Estimates, from a fitted model

# ML-estimated Debye temperature [K]
hexagonal BaTl2 [P63/mmc]: 144
Ti0.978Nb0.09Al0.922Te0.01: 505
Yb2In13Rh6: 246
Ba0.3Sr0.7Pb3: 132
TaAsS4: 209
BaNi2Sn2: 212
LuNi3B2: 471
Ba0.85Ir3.75Ni0.25As12: 301
Ce0.6Ca0.4Fe2Si2: 444
Ca4Fe5As2O7: 367
tetragonal BaNiSe2 [P4/nmm]: 238
MgZr2MnO6: 554
Lu2TiNbZn4O8: 361
SrCdN2: 328
Co(SbS2)2: 218
TaNi2Sn: 216
In0.1Sn0.8Se0.2Te0.9: 179
vanadium pentachloride (VCl5): 169
YNb2Si2Se: 399
Rh2B: 371
Al20ZnMo4: 554
LiRh2: 339
hexagonal SrSbPd [P-6m2]: 217
selenium hexafluoride (SeF6): 152
Al2AgTe2As: 228
Tb2Zr3Rh: 186
As3Te4Br5O10: 192
Rh0.92Mo0.08: 456
NbSb: 341
BaRu2: 157
LuRh2Sn: 293
InMoHSO7: 265